Machine-learning estimates, not calculations

1. 4H-silicon carbide, S–S complex (S_{C}–S_{C}): estimated HSE06 binding energy (positive if they attract) (between neutral defects) 0.27 eV
2. zincblende Si₀.₅Ge₀.₅, Mg–vacancy complex (Mg_{Si}–v_{Ge}), an ordered alloy: ML-estimated HSE06 binding energy (positive if they attract) (Mg_Si(-2) + v_Ge(0) → Mg_Si–v_Ge(-2)) 1.47 eV
3. monoclinic zirconia [P2₁/c], Nb–W complex (Nb_{Zr}–W_{Zr}): surrogate HSE06 binding energy (positive if they attract) (between neutral defects) 0.09 eV
4. β-Ga2O3 [C2/m], La on Ga's site next to Ti on Ga's site: estimated HSE06 binding energy (positive if they attract) (La_Ga(0) + Ti_Ga(+1) → La_Ga–Ti_Ga(+1)) 0.2 eV
5. cubic yttrium oxide [Ia3̄], C–O complex (C_{Y}–Oᵢ): ML-estimated HSE06 binding energy (positive if they attract) (C_Y(-3) + O_i(-2) → C_Y–O_i(-5)) -1.08 eV
6. silicon, N–Sc complex (N_{Si}–Sc_{Si}): ML-predicted HSE06 binding energy (positive if they attract) (N_Si(+1) + Sc_Si(-1) → N_Si–Sc_Si(0)) 2.02 eV
7. α-Al2O3 [R-3c], Ca on Al's site next to Ta on Al's site: surrogate HSE06 binding energy (positive if they attract) (between neutral defects) 5.6 eV
8. monoclinic hafnium oxide [P2₁/c], B–Ta complex (B_{Hf}–Ta_{Hf}): surrogate HSE06 binding energy (positive if they attract) (B_Hf(-1) + Ta_Hf(0) → B_Hf–Ta_Hf(-1)) 0.32 eV
9. gallium nitride, F–Zr complex (F_{N}–Zr_{Ga}): ML-predicted HSE06 binding energy (positive if they attract) (F_N(+2) + Zr_Ga(+1) → F_N–Zr_Ga(+3)) -1.03 eV
10. bixbyite indium oxide [Ia3̄], Na–Ti complex (Na_{In}–Ti_{In}): estimated HSE06 binding energy (positive if they attract) (Na_In(0) + Ti_In(+1) → Na_In–Ti_In(+1)) 0.45 eV
11. disilicon dinitride oxide [Cmc2₁], B–Zr complex (B_{Si}–Zr_{Si}): surrogate HSE06 binding energy (positive if they attract) (B_Si(-1) + Zr_Si(-1) → B_Si–Zr_Si(-2)) -0.24 eV
12. c-boron nitride, C–F complex (C_{B}–F_{N}): ML-HSE06 binding energy (positive if they attract) (Fermi level at mid-gap) 0.09 eV
13. carbon [Fd3̄m], B–H complex (B_{C}–Hᵢ): ML-estimated HSE06 binding energy (positive if they attract) (Fermi level at the conduction band's bottom) -1.33 eV
14. zinc oxide, Ag–Lu complex (Ag_{Zn}–Lu_{Zn}): ML-estimated HSE06 binding energy (positive if they attract) (Fermi level at the valence band's top) -0.13 eV
15. β-Si3N4 [P63/m], Si on N's site next to Zn on Si's site: surrogate HSE06 binding energy (positive if they attract) (between neutral defects) 6.06 eV
16. anatase TiO2 [I41/amd], W on Ti's site next to a vacancy of O: surrogate HSE06 binding energy (positive if they attract) (W_Ti(0) + v_O(+2) → W_Ti–v_O(+2)) 0.16 eV
17. IGZO [P2/m], Mg–P complex (Mg_{Zn}–P_{Zn}), an ordered alloy: ML-estimated HSE06 binding energy (positive if they attract) (Mg_Zn(0) + P_Zn(+1) → Mg_Zn–P_Zn(+1)) 0.13 eV
18. wurtzite AlN [P63mc], Ti on Al's site next to interstitial C: estimated HSE06 binding energy (positive if they attract) (Ti_Al(+1) + C_i(+4) → Ti_Al–C_i(+5)) -2.2 eV
19. gallium arsenide, Mo–Cl complex (Mo_{Ga}–Clᵢ): ML-predicted HSE06 binding energy (positive if they attract) (Mo_Ga(0) + Cl_i(-1) → Mo_Ga–Cl_i(-1)) 0.69 eV
20. 2H-tungsten disulfide, Ba–C complex (Ba_{W}–C_{S}): ML-estimated HSE06 binding energy (positive if they attract) (Ba_W(-1) + C_S(0) → Ba_W–C_S(-1)) 1.23 eV